Ga0.9375Al0.0625As–Ge0.15625Si0.84375 heterointerface grown on GaSb(001); ML-HSE06 + SOC (remark: this method failed a lab check); conduction band offset (Si0.84375Ge0.15625 relative to Al0.0625Ga0.9375As) -0.28 eV
HgTe/GaAs0.0625Sb0.9375 on CdTe(001); ML-HSE06 + SOC (remark: this method failed a lab check); conduction band offset (GaAs0.0625Sb0.9375 relative to HgTe) 0.37 eV
Al0.4375In0.5625As–In0.8125Al0.0625Ga0.125As0.375P0.625 heterointerface grown on InP(001); ML-HSE06 + SOC (remark: this method failed a lab check); conduction band offset (In0.8125Al0.0625Ga0.125As0.375P0.625 relative to In0.5625Al0.4375As) -0.21 eV
Ga0.875In0.125Sb–In0.5Al0.5As0.4375Sb0.5625 heterointerface grown on GaSb(001); ML-HSE06 + SOC (remark: this method failed a lab check); conduction band offset (In0.5Al0.5As0.4375Sb0.5625 relative to In0.125Ga0.875Sb) 0.08 eV
In0.75Ga0.25As0.375P0.625/In0.25Al0.25Ga0.5As0.3125P0.6875 on GaAs(001); ML-HSE06 + SOC (remark: this method failed a lab check); conduction band offset (In0.25Al0.25Ga0.5As0.3125P0.6875 relative to In0.75Ga0.25As0.375P0.625) 0.55 eV
Ge–In0.25Al0.4375Ga0.3125Sb heterointerface grown on InP(110); ML-HSE06 + SOC (remark: this method failed a lab check); conduction band offset (In0.25Al0.4375Ga0.3125Sb relative to Ge) 0.66 eV
In0.3125Ga0.6875As0.1875Sb0.8125/Al0.625Ga0.375Sb on In0.625Al0.375As(001); ML-HSE06 + SOC (remark: this method failed a lab check); conduction band offset (Al0.625Ga0.375Sb relative to In0.3125Ga0.6875As0.1875Sb0.8125) 0.41 eV
In0.9375Ga0.0625As0.625P0.375–In0.375Ga0.625P0.9375Sb0.0625 heterointerface grown on InP(001); ML-HSE06 + SOC (remark: this method failed a lab check); conduction band offset (In0.375Ga0.625P0.9375Sb0.0625 relative to In0.9375Ga0.0625As0.625P0.375) 0.45 eV
Cd0.875Mg0.125Se/GaAs0.125Sb0.875 on GaAs(001); ML-HSE06 + SOC (remark: this method failed a lab check); conduction band offset (GaAs0.125Sb0.875 relative to Cd0.875Mg0.125Se) 0.64 eV
InAs–In0.1875Al0.25Ga0.5625As0.3125Sb0.6875 heterointerface grown on InAs(110); ML-HSE06 + SOC (remark: this method failed a lab check); conduction band offset (In0.1875Al0.25Ga0.5625As0.3125Sb0.6875 relative to InAs) 0.77 eV
Zn0.25Cd0.75Se/MgSe0.75Te0.25 on InAs(001); ML-HSE06 + SOC (remark: this method failed a lab check); conduction band offset (MgSe0.75Te0.25 relative to Zn0.25Cd0.75Se) 1.16 eV
MgTe/InSb on In0.77Ga0.23As(001); ML-HSE06 + SOC (remark: this method failed a lab check); conduction band offset (InSb relative to MgTe) -0.90 eV